- rhombohedral Y₂C(0001)/cubic Nb(110): ML-r²SCAN+rVV10 (remark: this method failed a lab check) work of separation per unit area 2.73 J m⁻²
- Al(001)/rock salt-structured CaO(001): ML-r²SCAN+rVV10 with HSE06 band edges electron Schottky barrier 1.82 eV
- In(101)/1L-SnO contact: ML-r²SCAN+rVV10 rigid work of separation 0.37 J m⁻²
- Al₂BaTe₄ (I4/m): ML-r²SCAN+rVV10 enthalpy of formation -1.03 eV atom⁻¹
- cubic CuI(110)/monoclinic BiVO₄(010) interface: ML-r²SCAN+rVV10 with HSE06 band edges valence band step from BiVO₄ to CuI 2.28 eV
- amorphous Se-Ge-S (31 at.% Ge and 24 at.% S, balance Se): ML-r²SCAN+rVV10 (remark: a learned potential made the glass) elastic modulus 14.9 GPa
- Ga₆Ni₆La (P6/mmm): ML-r²SCAN plasma frequency 3.67 eV
- V₂Ni₂Tl₃KCl₁₀F₂ (P1), (011̄) slab: ML-r²SCAN surface energy per unit area 0.14 J m⁻²
- AgRhTi₄ (P4/mmm): ML-r²SCAN predicted band gap 0.00 eV
- Hg₀.₆₂₅Zn₀.₃₇₅S₀.₈₁₂₅Te₀.₁₈₇₅/Zn₀.₀₆₂₅Cd₀.₉₃₇₅S heterojunction grown on In₀.₈₇₅Ga₀.₁₂₅P(110): ML-HSE06 + SOC (remark: this method failed a lab check) valence band step from Zn₀.₀₆₂₅Cd₀.₉₃₇₅S to Hg₀.₆₂₅Zn₀.₃₇₅S₀.₈₁₂₅Te₀.₁₈₇₅ 0.78 eV
- hexagonal WC(101̄1)/orthorhombic Cu₂HgSiS₄(010): ML-r²SCAN+rVV10 (remark: this method failed a lab check) work of separation per unit area 2.12 J m⁻²
- amorphous tungsten silicon indium zinc oxide (Si/(W+Si+In+Zn) = 0.26, In/(W+Si+In+Zn) = 0.19, Zn/(W+Si+In+Zn) = 0.16): ML-r²SCAN (remark: a learned potential made the glass) εs 9.0
- Ag₃NpMgSe₄O₁₄ (P4₂/mmc): ML-r²SCAN and HSE06 high-frequency dielectric constant ε∞ 3.47
- bilayer of Cd(OH)₂: ML-r²SCAN+rVV10 (remark: this method failed a lab check) separation energy per unit area 0.549 J m⁻²
- As₂SeO₆ (P2₁2₁2), (101) slab, from the bulk band edges: ML-r²SCAN+rVV10 valence band maximum below the vacuum level 7.06 eV
- K on InAs(110): ML-r²SCAN interfacial energy σ -0.50 J m⁻²
- amorphous SiO2/HfO2 with an oxide layer of 50% Ge and 50% Zr: ML-r²SCAN (remark: a learned potential made the glass; this method failed a lab check; the HfO2 is largely crystalline) change in threshold voltage -0.083 V
- Si0.65625Ge0.34375/Si0.96875Sn0.03125 on Ge0.9Sn0.1(001): ML-HSE06 + SOC (remark: this method failed a lab check) conduction band step from Si₀.₆₅₆₂₅Ge₀.₃₄₃₇₅ to Si₀.₉₆₈₇₅Sn₀.₀₃₁₂₅ -0.20 eV
- Li4ScNb2Zn2Sn4 (Cmmm): ML-PBEsol + SOC ρ(300 K) 36.1 μΩ·cm
- Mg(0001) on CaO(001) (rock salt structure): ML-r²SCAN+rVV10 (remark: this method failed a lab check) interface separation energy 0.54 J m⁻²
- ZnTcAlB2 (Cmcm): ML-r²SCAN bulk modulus 189 GPa
- lanthanum oxide iodide (Imm2), O interstitial, in the growth environment that most promotes this defect: ML-r²SCAN with HSE06 band edges (remark: further charges may be stable) formation energy ΔEf with the Fermi level at the center of the bandgap 1.72 eV
- CsTlCuVTe4 (Cc): ML-r²SCAN+rVV10 electron effective mass 2.47 mₑ
- Rh3Ni on amorphous SiO2: ML-r²SCAN (remark: a learned potential made the glass; this method failed a lab check) gate electrode EWF 4.63 eV